Surrogate-model predictions

Crystal; Method; Remark; Work of separation [J/m²]
rhombohedral MoS₂ (0001) covered by cubic NiMnSb (111); ML-predicted r2SCAN+rVV10; this method failed a lab check: work of separation; 1.1
orthorhombic TiSi (001) covered by cubic LuMg (110); ML-predicted r2SCAN+rVV10; -; 2.5
cubic SrPd₂ (111) covered by face-centered cubic Au (111); ML-predicted r2SCAN+rVV10; -; 2.2
antifluorite K₂Te (111) covered by monoclinic MoO₂ (10-1); ML-predicted r2SCAN+rVV10; this method failed a lab check: work of separation; 0.5
P4/mmm CuAu(001) on P21/c Pb2O3(10-2); ML-predicted r2SCAN+rVV10; this method failed a lab check: work of separation; 2.1
orthorhombic Sr₃Sn₂O₇ (100) covered by B2 PrCd (100); ML-predicted r2SCAN+rVV10; this method failed a lab check: work of separation; 1.3
CaF2-type NiSi₂ (111) covered by hexagonal NbB₂ (10-11); ML-predicted r2SCAN+rVV10; -; 2.3
cubic HfN (100) covered by hexagonal Pm (0001); ML-predicted r2SCAN+rVV10; -; 2.1
Cu3Au-type VIr₃ (100) covered by hexagonal MoC (10-11); ML-predicted r2SCAN+rVV10; -; 5.2
rhombohedral B (01-12) covered by orthorhombic FeAl₆ (111); ML-predicted r2SCAN+rVV10; this method failed a lab check: work of separation; 3.3
Im-3m Nb(111) on P212121 BeO2H2(101); ML-predicted r2SCAN+rVV10; this method failed a lab check: work of separation; 1.3
orthorhombic ThS₂ (100) covered by cubic CaSe (100); ML-predicted r2SCAN+rVV10; -; 0.3
orthorhombic Si₂N₂O (110) covered by cubic HfN (100); ML-predicted r2SCAN+rVV10; this method failed a lab check: work of separation; 2
α-GaF₃ (10-14) covered by rhombohedral Y₂C (10-14); ML-predicted r2SCAN+rVV10; this method failed a lab check: work of separation; 3.4
hexagonal Ta₃AlC₂ (0001) covered by cubic TaN (100); ML-predicted r2SCAN+rVV10; -; 3.9
hexagonal Hf (10-11) covered by P-Ti₃AlC (110); ML-predicted r2SCAN+rVV10; -; 4.5
rhombohedral YI₃ (0001) covered by hexagonal NbSe₂ (0001); ML-predicted r2SCAN+rVV10; this method failed a lab check: work of separation; 0.2
TiSi₂ (010) (C49 type) covered by Ir (001); ML-predicted r2SCAN+rVV10; this method has passed no lab check, and failed one on pairs that react; 5.2
hexagonal Nb₂GaC (0001) covered by L12-ordered CuAu₃ (110); ML-predicted r2SCAN+rVV10; -; 3.9
monoclinic Nb₂Se₃ (10-1) covered by hexagonal Nb₅N₆ (10-10); ML-predicted r2SCAN+rVV10; -; 1.6
rhombohedral RbNdO₂ (0001) covered by cubic LuRh₂ (100); ML-predicted r2SCAN+rVV10; this method failed a lab check: work of separation; 0.7
ReO3-type UO₃ (100) covered by hexagonal Cr₂AlC (0001); ML-predicted r2SCAN+rVV10; this method failed a lab check: work of separation; 2
Fm-3m Pt(100) on P2/c GdTaO4(001); ML-predicted r2SCAN+rVV10; this method failed a lab check: work of separation; 1.3
tetragonal Zr₃GeO₈ (001) covered by cubic HfC (100); ML-predicted r2SCAN+rVV10; this method failed a lab check: work of separation; 1.8